tetragonal Ag$_{2}$BeGeSe$_{4}$ in No. 82, F atom occupying a Se lattice site (F$_{Se}$) / ML-r²SCAN with HSE06 band edges (remark: further charges may be stable) / (0/+1) charge transition level above the VBM: 0.63 eV
SrBaF4 in Cmcm, (130) surface / ML-r²SCAN+rVV10 / surface energy per unit area: 0.52 J/m2
tetragonal PuF$_{5}$(310) surface in No. 87 / ML-r2SCAN / valence band maximum below the vacuum level: 9.19 eV
a-In$_{0.52}$Si$_{0.37}$As$_{0.11}$ / ML-r²SCAN with HSE06's shift (remark: a learned potential made the glass; this method failed a lab check) / estimated E$_{g}$ (Tauc): 0.64 eV